ML estimates for real and hypothetical materials (not simulated directly).

Formula & Space group & Case & Theory & Result \\
\hline
CaMnO2 & Pmmn & - & ML-r2SCAN+U & electron effective mass 0.41 electron masses \\
Tm2YAs & Cmcm & - & ML-DFT (r2SCAN) & bulk modulus 63 GPa \\
Tl2SeCl2F4 & I4/mmm & - & ML-DFT (r2SCAN) & predicted band gap 2.89 eV \\
Cu6Ir & Fm-3m & - & ML-DFT (r2SCAN) & formation energy 0.05 eV per atom \\
(110) CsAsO2 surface & C2/c & from the bulk band edges & ML-hybrid DFT (HSE06) & ionization energy 4.56 eV \\
CaGe4O9 & C2 & - & ML-DFT (r2SCAN) & electronic permittivity 3.33 \\
Sr3GaN3 & Cmcm & 300 K & ML-DFT (r2SCAN) & isotopically pure lattice thermal conductivity 4.0 W/(m K) \\
Pu2Cr3MoH10 & R3m & - & ML-DFT (r2SCAN) & plasma frequency 0.56 eV \\